Estimated by a model fitted to DFT

Q: What does estimated r2SCAN+rVV10 give for SrNbO$_{3}$(100) grown on Cu$_{3}$NbSe$_{4}$(110) (remark: this method failed a lab check: work of separation)?
A: The interface separation energy is 1.16 J/m2.

Q: What does estimated r2SCAN+rVV10 give for P-3m1 Co2AlSi2(0001) on Pna21 CdP2(010) (remark: this method failed a lab check: work of separation)?
A: The interface separation energy is 0.83 J/m2.

Q: What does estimated r2SCAN+rVV10 give for LaPd$_{3}$(110) grown on W$_{5}$Si$_{3}$(110)?
A: The interface separation energy is 3.62 J/m2.

Q: What does estimated r2SCAN+rVV10 give for the Ti$_{2}$N(101) (anti-rutile structure)/Sr(001) interface (remark: this method has passed no lab check, and failed one on pairs that react)?
A: The work of interfacial separation per unit area is 1.42 J/m2.

Task: estimate the estimated r2SCAN+rVV10 result for Pm-3m CoAl(110) on I41md TaP(101).
Answer: interface separation energy 3.43 J/m2

Q: What does estimated r2SCAN+rVV10 give for RuB$_{2}$(100) grown on Pt$_{2}$Si(100)?
A: The interface separation energy is 3.6 J/m2.

Task: estimate the estimated r2SCAN+rVV10 result for I4/mmm HfH2(112) on P63/mmc Ta2AlC(0001).
Answer: interface separation energy 3.02 J/m2

Q: What does estimated r2SCAN+rVV10 give for Cu$_{3}$Al(100) grown on BeF$_{2}$(10$\bar{1}$0) (remark: this method failed a lab check: work of separation)?
A: The interface separation energy is 0.77 J/m2.

Q: What does estimated r2SCAN+rVV10 give for δ-NbN(100) grown on Dy$_{2}$O$_{2}$Te(103) (remark: this method failed a lab check: work of separation)?
A: The interface separation energy is 1.37 J/m2.

Q: What does estimated r2SCAN+rVV10 give for Nb(110) on ReO3(110) (rhenium trioxide structure) (remark: this method has passed no lab check, and failed one on pairs that react)?
A: The work of interfacial separation per unit area is 3.38 J/m2.

Q: What does estimated r2SCAN+rVV10 give for Be(0001) grown on Y$_{2}$BiO$_{2}$(101)?
A: The interface separation energy is 1.53 J/m2.

Task: estimate the estimated r2SCAN+rVV10 result for Fe$_{2}$B(211) grown on V$_{3}$Ge(100).
Answer: interface separation energy 4.11 J/m2